Approximate values: calculated results with some random noise added.

The short answer is that the approximate r2SCAN meta-GGA metastable transition level above valence band (-3/-4) for C on Al's site next to Ga on Al's site in α-Al2O3 (R-3c) (remark: C_Al–Ga_Al(-4) has rearranged away from the named sites; the host may rearrange around C_Al–Ga_Al(-4); C_Al–Ga_Al(-4) may not be converged) is about 5.09 eV.
With approximate HSE06 hybrid DFT, the metastable transition level above valence band (+5/+4) for Be on Ga's site next to C on O's site in beta-Ga2O3 (C2/m) (remark: Be_Ga–C_O(+5) has rearranged away from the named sites; Be_Ga–C_O(+5) may not be converged) is 2.9 eV.
Result for La on Al's site next to Si on Al's site in α-Al2O3 (R-3c), approximate r2SCAN meta-GGA level, metastable transition level above valence band (-1/-2): 7.37 eV.
In the case of a vacancy of O next to interstitial H in HfZrO4 (Pc, an ordered alloy) (remark: the atom fills the vacancy), the metastable transition level above valence band (0/-1) from approximate HSE06 hybrid DFT is about 4.8 eV.
For interstitial H next to interstitial H in wurtzite BeO (P63mc), the metastable transition level above valence band (-1/-2) expected from approximate HSE06 hybrid DFT is 5.46 eV.
Based on approximate r2SCAN meta-GGA, the metastable transition level above valence band (+1/0) for a carbon–titanium defect pair (C_O–Ti_Hf) in polar orthorhombic hafnia (Pca2₁) is estimated at 3.08 eV.
The metastable transition level above valence band (+1/0) for a carbon–lithium defect pair (C_N–Li_Ga) in wurtzite gallium nitride (remark: C_N–Li_Ga can rearrange into a lower defect), according to approximate HSE06 hybrid DFT, is 1.45 eV.
Note that the approximate r2SCAN meta-GGA metastable transition level above valence band (-1/-2) for a tungsten–vacancy defect pair (W_Hf–Va_Hf) in monoclinic HZO (Pc, an ordered alloy) (remark: W_Hf–v_Hf can rearrange into a lower defect; a level of W_Hf–v_Hf may be missing) is 0.84 eV.
For a nitrogen–titanium defect pair (N_O–Ti_Hf) in orthorhombic hafnia (Pca2₁) (remark: the host may rearrange around N_O–Ti_Hf(+5)), we find the approximate HSE06 hybrid DFT metastable transition level above valence band (+5/+4) to be 1.22 eV.
